Machine-learning estimates for known or invented materials (not simulated directly)

Crystal, Symmetry, System, Functional, Remark, Result
NiIBr, P6₃mc, -, ML-r2SCAN+U+rVV10, -, mean electron mass 3.7 m_e
beta-SiB₃, -, aluminum on the silicon site (AlSi), ML-r2SCAN with HSE06 band edges, further charges may be stable, transition level above valence band (0/-1) 1.13 eV
Li2CdSiTe2S2, Fmm2, -, ML-hybrid DFT (HSE06), without LO-TO splitting, top optical phonon 487 cm-1
ZrIr2 on InGaP2(001), -, -, ML-DFT (r2SCAN), -, interface energy 0.35 J/m²
cubic LuIr₂(110)/orthorhombic BaPdS₂(110) interface, -, -, ML-r2SCAN+rVV10 with HSE06 band edges, this method failed a lab check, electron barrier 0.01 eV
MgCs₂GeS₄, Fddd, calcium on the cesium site (CaCs), ML-r2SCAN with HSE06 band edges, further charges may be stable, transition level above valence band (+1/0) 2.93 eV
WCa₂Li₂Ba₂Se₄O₄, P1̄, -, ML-r2SCAN+rVV10, -, mean electron mass 1.60 m_e
Ti impurity in Pt at T = 700 K, -, -, ML-DFT (r2SCAN), -, free energy of segregation to grain boundaries 0.03 eV
Ba2HfN2, P-3m1, -, ML-DFT (r2SCAN), -, phonon-limited resistivity at 300 K 31.2 μΩ cm
Mn7SiO16, Immm, -, ML-r2SCAN+U, -, mean electron mass 1.05 m_e
beryllium indium cobalt phosphide (BeInCoP₄), P1̄, "indium vacancy migration, ion charge: 3, path: the easiest", ML-HSE06 on a learned potential's paths, -, migration barrier 1.54 eV
Ta(110)/LaInO₃(010), -, -, ML-r2SCAN+rVV10, this method failed a lab check, work of separation 3.58 J/m²
Ga₀.₈₇₅In₀.₁₂₅As/MgSe₀.₈₁₂₅S₀.₁₈₇₅ heterojunction on a (001) AlAs substrate, -, -, ML-HSE06+SOC, this method failed a lab check, electron barrier from the first layer into the second 0.58 eV
Ti3Pt4Ga2, P-3m1, -, ML-DFT (r2SCAN), -, energy of formation -0.85 eV/atom
Sn₄SeS₃, Pmn2₁, -, ML-r2SCAN+rVV10, -, hole mass 0.36 m_e
Ni₉Na₆K₃I₈Br₁₆, P2₁/c, "neutral vacant iodine site (VI), iodine-rich environment", ML-r2SCAN+rVV10, -, defect formation energy 1.98 eV
ZnBe₁₀Si₂O₁₅, P4̄3m, at a temperature of 300 K, ML-DFT (r2SCAN), -, isotopically pure lattice thermal conductivity 61 W/(m K)
HfRu₃ intermetallic, Pm3̄m, -, ML-DFT (r2SCAN), -, bulk modulus 247 GPa
Th₃YKCs₈As₈, P222, -, ML-DFT (r2SCAN), -, energy of formation -0.96 eV/atom
amorphous Si57Al37Mg6 oxide, -, -, ML-DFT (r2SCAN), a learned potential made the glass, estimated gap with tail states 4.58 eV
"melt-quenched amorphous SiO₂–HfO₂–Al₂O₃ (48.7 mol% SiO₂, 45.5 mol% HfO₂, 5.8 mol% Al₂O₃)", -, -, ML-DFT (r2SCAN), a learned potential made the glass, static dielectric constant 8.9
Pt(111) on VC(001) (rock salt structure), -, -, ML-r2SCAN+rVV10, this method failed a lab check, work of separation 2.98 J/m²
yttrium protactinium sulfide (YPaS₄), R3̄m, -, ML-r2SCANh, -, static permittivity 22.3
stack of two ScS₂Br₂ monolayers, -, -, ML-r2SCAN+rVV10, this method failed a lab check, work of separation 0.201 J/m²
rubidium lithium bromide (Rb₂LiBr₃), C2/m, -, ML-r2SCAN+rVV10, -, hole mass 4.1 m_e
Ge₃MoSe₆, P1̄, vacant selenium site (VSe), ML-hybrid DFT (HSE06), further charges may be stable, transition level above valence band (+1/0) 0.36 eV
Al2RhPt, P4/mmm, -, ML-DFT (r2SCAN), -, estimated band gap 0.00 eV
Zr₂Re₃Zn intermetallic, P6₃/mmc, (101̄1) surface plane, ML-DFT (r2SCAN), -, surface energy 2.68 J/m2
IrSn on top of GaN(0001), -, -, ML-DFT (r2SCAN), -, interface energy 1.50 J/m²
Pb₉SnMn₂U₂ScS₁₈, C2/m, at a temperature of 300 K, ML-r2SCAN+rVV10, -, isotopically pure lattice thermal conductivity 0.89 W/(m K)
Ba3Ir2O7, P2/c, (100) surface, ML-DFT (r2SCAN), -, adsorption energy of H by r2SCAN -0.08 eV
barium yttrium hafnium selenide (BaY₂HfSe₆), Imma, -, ML-DFT (r2SCAN), -, energy of formation -2.05 eV/atom